Surrogate-model predictions

* Fm-3m LaN(100) on Pnma GeSe(001): ML-estimated r²SCAN+rVV10 interface separation energy 1.2 J/m2
* tetragonal InGaP2(112) [zincblende (110)] on a rhombohedral BaTiO3(11-20) substrate: ML-estimated r²SCAN+rVV10 interface separation energy 1.18 J/m2
* tetragonal SrTiN2(001) on a cubic AlAs(110) substrate: ML-estimated r²SCAN+rVV10 interface separation energy 0.94 J/m2
* tetragonal ZrSiS(001) on a cubic Cu(110) substrate: ML-estimated r²SCAN+rVV10 interface separation energy 1.48 J/m2
* hexagonal Mg(10-10) on a cubic HfMo2(110) substrate: ML-estimated r²SCAN+rVV10 interface separation energy 2.71 J/m2
* orthorhombic YGe(001) on a tetragonal CaWO4(101) substrate: ML-estimated r²SCAN+rVV10 (remark: this method failed a lab check: work of separation) interface separation energy 0.95 J/m2
* orthorhombic NdGaO3(110) on a rhombohedral NaBiO3(0001) substrate: ML-estimated r²SCAN+rVV10 interface separation energy 1.22 J/m2
* tetragonal Nb5Te4(110) on a hexagonal SrIn2P2(0001) substrate: ML-estimated r²SCAN+rVV10 (remark: this method failed a lab check: work of separation) interface separation energy 1.02 J/m2
* Pt3Sn(111) deposited on rock salt-type TiN(001): ML-estimated r²SCAN+rVV10 (remark: this method has passed no lab check, and failed one on pairs that react) work of interfacial separation per unit area 2.12 J/m2
* TiN(001) deposited on β-NaFeO2-type MgSiN2(100): ML-estimated r²SCAN+rVV10 (remark: this method failed its lab check) work of interfacial separation per unit area 1.47 J/m2
* cubic ThN(100) on a cubic Nb(100) substrate: ML-estimated r²SCAN+rVV10 interface separation energy 2.86 J/m2
* orthorhombic LaRh(001) on a cubic YPt3(110) substrate: ML-estimated r²SCAN+rVV10 interface separation energy 3.98 J/m2